| formula | space group | case | functional | remark | result |
|---|---|---|---|---|---|
| a-Al$_{2}$O$_{3}$/Al$_{3}$Be interface | - | - | ML-DFT (r2SCAN) | a learned potential made the glass | work of separation W$_{sep}$ without relaxation 1.81 J/m2 |
| cubic CaTe(100)/rhombohedral TlBiS$_{2}$(10$\bar{1}$4) | - | - | ML-r²SCAN+rVV10 with HSE06 band edges | - | VBM of the film relative to the substrate -0.02 eV |
| RhInMgF$_{6}$ | P312, no. 149 | - | ML-DFT (r2SCAN) | - | ε$_{s}$ 9.5 |
| ZnAl2Te4 | Pmm2 | temperature: 300 | ML-r²SCAN+rVV10 | - | mean κ$_{lat}$ at 300 K with no phonon–isotope scattering (r2SCAN phonon BTE) 7.0 W m-1 K-1 |
| Ti$_{8}$TeMoPb$_{10}$O$_{30}$ | Pmmn, no. 59 | - | ML-hybrid DFT (HSE06) | - | estimated E$_{gap}$ 1.45 eV |
| Pb(001)/rutile-type SiO$_{2}$(110) | - | - | ML-r²SCAN+rVV10 with HSE06 band edges | - | E$_{c}$ − E$_{F}$ at the interface 2.83 eV |
| Li3AlP2O8 | P1 | - | ML-DFT (r2SCAN) | - | enthalpy of formation -2.69 eV/atom |
| a-Si-H-N (29 at.% H and 10 at.% N, balance Si, 2.137 g/cm3) | - | - | ML-r²SCAN+rVV10 | a learned potential made the glass | E-modulus 85 GPa |
| Au(100)–α-In$_{2}$Se$_{3}$ monolayer (octahedral In down) interface | - | - | ML-r²SCAN+rVV10 | - | ideal work of separation (unrelaxed) 0.85 J/m2 |
| Ta2NbTl6Ag3S8O4 | I-4 | - | ML-r²SCAN+rVV10 | without LO-TO splitting | highest phonon wavenumber at q = 0 (without LO–TO splitting) 765 cm⁻¹ |
| film of monoclinic Nb$_{2}$Se$_{3}$(10$\bar{1}$) on rhombohedral KDyS$_{2}$(10$\bar{1}$4) | - | - | ML-r²SCAN+rVV10 with HSE06 band edges | this method failed a lab check; 4f levels left out | E$_{c}$ − E$_{F}$ at the interface 1.86 eV |
| PtAl | Pmmn, no. 59 | (111) surface | ML-DFT (r2SCAN) | - | work function Φ 4.59 eV |